formula, symmetry, case, functional, remark, result
crystalline Ir3Ru electrode on a-ZrO2, -, -, ML-DFT-r2SCAN, a learned potential made the glass, unrelaxed W_ad 1.55 J m-2
Ba4TiIrO8, Cmmm, -, ML-DFT-HSE06, -, estimated energy gap 1.49 eV
largely disordered PtY electrode on a-ZrO2, -, -, ML-DFT-r2SCAN, a learned potential made the glass; this method failed a lab check, EWF 3.52 eV
alpha-cadmium diphosphide, -, -, ML-DFT-r2SCAN, -, ε_s 10.7
GaAs0.5Sb0.5/In0.6875Al0.125Ga0.1875As0.1875P0.8125 on InP(001), -, -, ML-HSE06 + spin-orbit coupling, this method failed a lab check, E_c(second layer) - E_c(first layer) -0.04 eV
orthorhombic Cs2Zn3Se4, "Ibam, No. 72", (100) slab, ML-DFT-r2SCAN, -, surface energy 0.32 J m-2
In0.5Ga0.5As/In0.1875Al0.0625Ga0.75Sb on GaSb(001), -, -, ML-HSE06 + spin-orbit coupling, this method failed a lab check, E_v(first layer) - E_v(second layer) -0.45 eV
monoclinic ZnP2O4, "P21/c, No. 14", "V_P defect, in the growth regime where the defect forms most readily", ML-r²SCAN+rVV10 with HSE06 band edges, further charges may be stable, formation energy with the Fermi level at midgap 2.64 eV
a-Co62Fe21Hf17, -, -, ML-DFT-r2SCAN, a learned potential made the glass; the modulus is about 15% above a fully relaxed glass's, Young's modulus E 148 GPa
BaNd4Os5Sn15, I4, (130) surface, ML-DFT-r2SCAN, -, vacuum work function 3.94 eV
monoclinic Sc10Mn15PdRu, "Pm, No. 6", -, ML-DFT-r2SCAN, -, free-carrier plasma frequency 1.38 eV
Ra8Hg4Si3Bi, Pm-3m, -, ML-DFT-PBEsol, -, shear modulus of elasticity 15.6 GPa
1:2 ordered perovskite barium cobalt niobate, -, -, ML-r²SCAN+U and HSE06, -, ε_∞ 4.60
cubic Ra2HoSbO6, "Fm-3m, No. 225", -, "ML-r²SCAN, quasi-harmonic to first order", -, direction-averaged linear expansion coefficient α_L(300 K) computed with the r2SCAN functional 8.0 ppm/K
tetragonal Zr5S4, "I4/m, No. 87", (110) slab, ML-RPBE, -, energy of adsorption of OH (GGA-RPBE) -1.29 eV
tetragonal Pd7AgCu2, "I4/mmm, No. 139", -, ML-DFT-r2SCAN, -, compression modulus 166 GPa
Sr2MgP2, Cmc21, -, ML-DFT-HSE06, -, ε_∞ 6.71
β-Al0.5In0.5GaO3/β-(Al0.625Ga0.375)2O3 heterojunction on a (−201) β-Al1.5Ga0.5O3 substrate, -, -, an ML model of a dielectric-dependent hybrid + spin-orbit coupling, this method failed a lab check, E_v(first layer) - E_v(second layer) 0.79 eV
monolayer WSi2N4 on TiC(100), -, -, ML-r²SCAN+rVV10, -, work per unit area to rigidly separate the interface 0.40 J m-2
MgSe0.6875Te0.3125/In0.6875Ga0.3125As on MgSe0.6875Te0.3125(001), -, -, ML-HSE06 + spin-orbit coupling, this method failed a lab check, E_v(first layer) - E_v(second layer) -1.17 eV
tetragonal K3Sb(O2)4, "I-42m, No. 121", -, ML-DFT-r2SCAN, -, ε_∞ 2.59
melt-quenched amorphous Al2O3-Y2O3 (molar ratio 57:43), -, -, ML-DFT-r2SCAN, a learned potential made the glass, static relative permittivity ε_r 12.9
Sc(0001) on TaC(110) (rock salt structure), -, -, ML-r²SCAN+rVV10, this method failed a lab check, W_sep 5.02 J m-2
tetragonal Co5B16, "P-4m2, No. 115", (103) slab, ML-DFT-PBEsol, -, vacuum work function 5.14 eV